Output of a DFT surrogate for possibly hypothetical materials (not first-principles results)

With ML-DFT (r2SCAN), we obtain for calcium metatantalate(110) in Pbam, orthorhombic an ionization energy of 6.27 eV.
With ML-r2SCAN+U, we obtain for In3MoF6(311) in Fm-3m, cubic an ionization energy of 4.90 eV.
Calculations on the (001) surface of Ca5Zr3F22 in P21212 with ML-DFT (r2SCAN) yield an ionization energy of 8.75 eV.
Calculations on lanthanum gallate(110) in Cmc2_1, orthorhombic with ML-DFT (r2SCAN) yield an ionization energy of 5.81 eV.